compound  symmetry  system  theory  remark  result
V$_{6}$B$_{24}$Mo$_{5}$Ru$_{15}$W$_{2}$  P3m1  -  ML-r2SCAN  probably metallic, and in good metals electrons carry most of the heat  minimum lattice thermal conductivity 1.99 W/(m K)
Hf$_{6}$NbRu$_{63}$Rh$_{6}$  Immm  -  ML-r2SCAN  -  resistivity times mean free path along worst axis 14.5 ×10⁻¹⁶ Ω m²
Mn$_{7}$Si$_{3}$O$_{14}$  P2$_{1}$  -  ML-r2SCAN+U  -  Poisson ratio 0.319
KRbCaCoF$_{6}$  Immm  -  ML-r2SCAN+U shifted to the HSE06 gap  -  Abbe number 86
Ag3RuF8  C222  -  ML-r2SCAN  -  hydrostatic bulk modulus 17 GPa
Fe$_{5}$CoGaGe  Amm2  -  ML-r2SCAN  -  lead of parallel spins over the best other order 55 meV per magnetic atom
CuAgGa$_{2}$  P4/mmm  -  ML-r2SCAN  -  universal anisotropy index 4.4
CaAl2Ru6  P6/mmm  -  ML-r2SCAN  -  reflectance (450 nm) 63.2 %
MgZn$_{2}$Co$_{2}$Ni$_{12}$  P-31m  -  ML-r2SCAN  -  mean interband ε2 from 800 to 2500 nm 50.2
YScGa$_{4}$  Pmmn  -  ML-r2SCAN  -  daylight through a 10 nm film 22.6 %
Zr$_{18}$Pt$_{2}$C$_{9}$  C2/m  -  ML-r2SCAN  -  mean sound speed 3.52 km/s
UAgCl$_{6}$  R-3  -  ML-r2SCAN+U  -  hole mass (in the ab plane) 6.0 m_e
Sc$_{2}$ZnS$_{4}$  P2$_{1}$/m  -  ML-r2SCAN shifted to the HSE06 gap  -  efficiency of an ideal solar cell 0.5 μm thick by direct absorption 5.9 %
SrPtV$_{2}$O$_{8}$  P-3  -  ML-r2SCAN  -  predicted band gap with spin-orbit coupling 2.27 eV
Sr3Ca3Th2Zr4N12  I-42m  -  ML-r2SCAN shifted to the HSE06 gap  -  refractive index at long wavelengths 2.68
Fr$_{2}$CoS$_{2}$  Ibam  at 300 kelvin  ML-r2SCAN+rVV10  -  isochoric heat capacity 1.25 MJ/(m³ K)
PrScMn3NbO11  Pmm2  -  ML-r2SCAN+U  4f moments left out  mean field temperature 235 K
Ca$_{2}$Al$_{2}$GeS$_{7}$  P-42$_{1}$m  -  ML-r2SCAN  -  predicted least direct gap 3.13 eV
La$_{2}$YRu$_{4}$Ge$_{3}$  P-4m2  -  ML-r2SCAN  -  resistivity times mean free path along worst axis 34.9 ×10⁻¹⁶ Ω m²
Rb$_{5}$Na$_{6}$B$_{11}$O$_{22}$  C2  -  ML-r2SCAN shifted to the HSE06 gap  -  onset of direct absorption at 1 per μm 6.40 eV
CsScP$_{2}$Se$_{6}$  P312  -  ML-r2SCAN  -  electron Frohlich coupling 2.89
SrNi3W3O10  P-4  -  ML-r2SCAN+U  -  magnetisation 0.004 T
TmPdSn  P-62m  -  ML-r2SCAN  -  states at Fermi level 0.345 per eV per atom
Nb$_{12}$AuSn$_{3}$  Pmmm  -  ML-r2SCAN  -  states at Fermi level 1.30 per eV per atom
K$_{3}$ClF$_{2}$  P-3m1  -  ML-r2SCAN+SOC  -  conduction spin splitting coefficient α 0.0000 eV Å
Ir$_{2}$Si(010)/Y$_{3}$GaO$_{6}$(110) interface  -  -  ML-r2SCAN+rVV10  -  shortest distance across 1.71 Å
LiV(GeO$_{4}$)$_{2}$  C2/m  -  ML-r2SCAN+U and HSE06  -  birefringence 0.285
Ti$_{2}$MoMn$_{3}$  P4/mmm  -  ML-r2SCAN  -  log moment slope with log volume 7.92
NaGaC2  Pnma  -  ML-r2SCAN shifted to the HSE06 gap  -  direct absorption at 589 nm 0.7 per μm
LaYRh$_{4}$Sn$_{2}$  P-6m2  -  ML-r2SCAN  -  interband ε2 (1.5 eV) 21.2
Ti$_{2}$CrCu  P4/mmm  -  ML-r2SCAN  -  wavelength (dip in reflectance) 514 nm
Y$_{6}$ThIr$_{6}$  I4mm  -  ML-r2SCAN  -  elastic constant (C44) 35.2 GPa